Surrogate-model predictions

estimated r2SCAN+rVV10 run on cubic RuAl (111)/tetragonal Sn (110) finished: work of separation per unit area = 3.7 J/m^2
estimated r2SCAN+rVV10 run on cubic Sr3SnO (100)/hexagonal Ti2AlC (0001) finished: work of separation per unit area = 2.1 J/m^2